Machine-learning estimates for possibly hypothetical materials (not calculations):

At the ML-HSE06 level, CdInF$_5$ (C2/c) shows an electronic part of the relative permittivity (ε$_{el}$) of 2.21. At the ML-r2SCAN+rVV10 with HSE06 band edges level, selenium on the tellurium site in ordered SrTe$_{0.5}$Se$_{0.5}$ (R3m) (defect formation energy minimized over growth conditions) (remark: further charges may be stable) shows a formation energy (E$_F$ = E$_g$/2) of 0.02 eV.